Estimates, from a fitted model

ML-estimated energy gap [eV]
Rb5GeAs3 | 0.95
PbHfK2S4 | 1.93
GeTe0.94O0.06 | 0.64
NaTa0.1N0.9O2 (Imm2) | 3.22
Pd0.01B0.99Sb | 1.41
Ba3Cs2Te4 (No. 15) | 3.04
Gd3Cu3As4 | 0.63
BiIrTi | 1.47
Ba1.92Eu0.08As2Se5 | 1.48
Li3N0.05As0.95O4 | 5.91
Ag2CdTlSbS4 | 1.94
La0.85Ce0.15CuSeO | 2.36
Fe16H8Br2S2O2 | 1.39
K0.24Cs2.76B3Se10 | 2.28
TiNa2O3 | 4.18
NaLu0.5Y0.5GeO4 | 5.17